Learned estimates of DFT results for possibly hypothetical materials (not calculations)

With ML-r²SCAN+rVV10, we obtain for bilayer ScAgAs2Se6 (remark: this method failed a lab check) a work of separation of 0.28 J/m². Calculations on InGaS$_3$ in bilayer form with ML-r²SCAN+rVV10 (remark: this method failed a lab check) yield a work of separation of 0.26 J/m². Calculations on CoBi$_2$Se$_4$ in bilayer form with ML-r²SCAN+rVV10 (remark: this method failed a lab check) yield a work of separation of 0.32 J/m². Calculations on Fe$_3$S$_4$ in bilayer form with ML-r²SCAN+rVV10 (remark: this method failed a lab check) yield a work of separation of 0.38 J/m². Calculations on CaCl$_2$ in bilayer form with ML-r²SCAN+rVV10 (remark: this method failed a lab check) yield a work of separation of 0.19 J/m². Calculations on ReTeS in bilayer form with ML-r²SCAN+rVV10 (remark: this method failed a lab check) yield a work of separation of 0.33 J/m². Calculations on RuOI$_2$ in bilayer form with ML-r²SCAN+rVV10 (remark: this method failed a lab check) yield a work of separation of 0.29 J/m². Calculations on Cr$_3$Te$_4$ in bilayer form with ML-r²SCAN+rVV10 (remark: this method failed a lab check) yield a work of separation of 0.39 J/m². With ML-r²SCAN+rVV10, we obtain for AlS in bilayer form (remark: this method failed a lab check) a work of separation of 0.23 J/m². With ML-r²SCAN+rVV10, we obtain for bilayer LuF(OH)2 (group 62) (remark: this method failed a lab check) a work of separation of 0.82 J/m². Calculations on bilayer LuSiSe with ML-r²SCAN+rVV10 (remark: this method failed a lab check) yield a work of separation of 0.38 J/m². With ML-r²SCAN+rVV10, we obtain for Bi$_4$S$_3$Se$_3$ in bilayer form (remark: this method failed a lab check) a work of separation of 0.29 J/m². Calculations on V$_2$Te$_3$ in bilayer form with ML-r²SCAN+rVV10 (remark: this method failed a lab check) yield a work of separation of 0.34 J/m². Calculations on bilayer SiSb2Te4 with ML-r²SCAN+rVV10 (remark: this method failed a lab check) yield a work of separation of 0.33 J/m². With ML-r²SCAN+rVV10, we obtain for bilayer Ta2As (remark: this method failed a lab check) a work of separation of 0.53 J/m². Calculations on bilayer HfCaS4 with ML-r²SCAN+rVV10 (remark: this method failed a lab check) yield a work of separation of 0.35 J/m².